# ML estimates for materials that may not exist

[ML-r2SCAN meta-GGA] KSrNbWO6 (Pmmm, #47): compression modulus = 197 GPa
[ML-r2SCAN meta-GGA] intermetallic MgAg5Sn (C2/c, #15): compression modulus = 84 GPa
[ML-r2SCAN meta-GGA] K5Ag3Ta5Nb3O24 (P1): compression modulus = 151 GPa
[ML-r²SCAN+rVV10] Al2WO6 (aluminum tungsten oxide) (P42/mnm, #136): compression modulus = 247 GPa